an ML model of a learned potential predicts that a-Ga32As7Te61 (at.%) has a density ρ of 5.17 g/cm3.

ML-r²SCAN+rVV10 predicts that the ruthenium diboride-type RuB2(110)–K(110) interface (remark: this method failed a lab check) has a work of interfacial separation per unit area of 1.47 J m-2.

ML-r²SCAN with HSE06 band edges predicts that a substitutional Sc impurity at the Sn site in tetragonal Sn2PtFeTa2 (I-42d) (remark: further charges may be stable) has a (1-/0) thermodynamic transition level above the valence band edge of 0.10 eV.

ML-hybrid DFT (HSE06) gives trigonal BiCaRbCl6 (P-31c) a predicted band gap Eg of 5.31 eV.